Crystal, Space group, Case, Method, Remark, Result
CrSi2 (10-10)/AlAsO4 (01-12), -, -, ML-r2SCAN+rVV10 with HSE06 band edges, -, valence band discontinuity ΔE_v (positive if higher in CrSi2) 4.3 eV
RbBe4(BO3)3, P2/c, -, ML-DFT-r2SCAN, -, bulk elastic modulus 99 GPa
Ca2LaAl9, "Cm, no. 8", -, ML-DFT-r2SCAN, -, electron-phonon resistivity at 300 K 37 μΩ·cm
Pr3NdAl4Te4O20, "P-42m, no. 111", -, ML-DFT-r2SCAN, -, bulk elastic modulus 132 GPa
Mn8O13F3, "P1, no. 1", -, ML-r2SCAN+U, -, plasma frequency 0.7 eV
BaWO4 (001)/BaMg2Sb2 (0001) interface, -, -, ML-r2SCAN+rVV10, this method failed a lab check, ideal work of separation (W_sep) 0.7 J/m²
LaPt2/InP (001) contact, -, -, ML-DFT-r2SCAN, -, interface energy 0.0 J/m²
amorphous In21Si16Se63, -, -, ML-r2SCAN+rVV10, a learned potential made the glass, Young modulus 22 GPa
Ni3Ga3Si4, "Im-3m, no. 229", -, ML-DFT-r2SCAN, -, bulk elastic modulus 140 GPa
VTe2/monolayer SnS2, -, -, ML-r2SCAN+rVV10 with HSE06 band edges, this method failed a lab check, Schottky barrier height for electrons 0.3 eV
La2IrZn, P21/m, (100) surface, ML-DFT-r2SCAN, -, work function φ 2.6 eV
Al (111) on a MgSiN2 (010) substrate, -, -, ML-r2SCAN+rVV10 with HSE06 band edges, this method failed a lab check, Schottky barrier height for electrons 2.5 eV
La2PdPt3Ga2, "P3m1, no. 156", -, ML-DFT-r2SCAN, -, formation energy per atom -1.1 eV/atom
AlVCr2AgBiO11, "P21/c, no. 14", -, ML-DFT-r2SCAN, without LO-TO splitting, maximum zone-center phonon frequency (no LO-TO splitting) 992 cm-1
Al2GaBiP2O11, "P1, no. 1", "interstitial oxygen, in the growth limit that most favours this defect", ML-r2SCAN with HSE06 band edges, further charges may be stable, formation energy with the Fermi level at midgap 2.2 eV
AlTa3N4, "Pm-3m, no. 221", -, ML-DFT-r2SCAN, -, rigidity modulus 87 GPa